Estimates for ideal, clean interfaces

We ran ML-predicted r²SCAN+rVV10 on hexagonal MoC(10-10) deposited on hexagonal Zr(0001) and found that its work of interfacial separation is 5.68 J/m2. We ran ML-predicted r²SCAN+rVV10 on cubic Cu3TaSe4(110) deposited on rhombohedral BiFeO3(11-20) and found that its work of interfacial separation is 0.94 J/m2.